Q: What does ML-r²SCAN give for Ba2Cu(PO4)2 [C2/m] (for T = 300 K)?
A: The frequency at which the normalised accumulated lattice thermal conductivity reaches 90% is 167 1/cm.

Q: What does ML-r²SCAN give for potassium oxide [Fm-3m] (for T = 300 K)?
A: The median free path of the heat carriers is 9.0 nm.